# Learned estimates of DFT results (not simulated directly)

With ML-r²SCAN, we obtain for a crystalline AuRuC₂ gate on a-Al₂O₃ (remark: a learned potential made the glass) an unrelaxed interfacial separation energy per unit area of 1.2 J/m2.
With ML-r²SCAN, we obtain for NH₄CaBr₃ (No. 4) (300 K) a κ_lat without phonon-isotope scattering of 0.8 W/mK.
Calculations on MgMnIn₂Ag₂Te₆ (No. 2) with ML-G0W0 with spin-orbit coupling yield an estimated Eg of 1.4 eV.
With ML-r2SCAN with HSE06 band edges, we obtain for a chlorine atom occupying an oxygen lattice site (ClO) in Hf₃ZrO₈ (No. 2) (remark: further charges may be stable) a (+/0) CTL above the VBM of 4.8 eV.
With ML-r²SCAN, we obtain for LuInO3 (P63cm) a formation energy per atom of -2.8 eV per atom.
With ML-r2SCAN with HSE06's shift, we obtain for Pb₀.₆₉S₀.₂₁W₀.₁ glass (remark: a learned potential made the glass; this method failed a lab check) an estimated Tauc band gap of 1.2 eV.
With ML-r2SCAN with hybrid band edges, we obtain for an a-Ta₀.₇Pr₀.₃O₂.₂/4H-SiC stack (remark: a learned potential made the glass; this method failed a lab check; 4f levels left out) a ΔEc (Ta₀.₇Pr₀.₃O₂.₂ minus 4H-SiC) of 0.4 eV.
Calculations on Bi₄SbO₉ (No. 167) with ML-r²SCAN yield a B0 of 106 GPa.
Calculations on Ca₄InSi (No. 15) with ML-PBEsol yield a modulus of rigidity (G) of 17 GPa.
Calculations on a-SiO$_{2}$–La$_{2}$O$_{3}$–CaO (88 mol% SiO$_{2}$, 4.7 mol% La$_{2}$O$_{3}$, 7.3 mol% CaO) with ML-r2SCAN+rVV10 (remark: a learned potential made the glass) yield an energy of formation of -3.1 eV per atom.
Calculations on AgMg(110) on Li2O(110) (antifluorite structure) with ML-r2SCAN+rVV10 with HSE06 band edges yield a barrier height ΦBn of 3.1 eV.
With ML-r²SCAN, we obtain for tellurium lead oxynitride glass (Te₀.₉₅Pb₀.₀₅O₁.₁₂₁N₀.₅₅₂) (remark: a learned potential made the glass) a static k value of 23.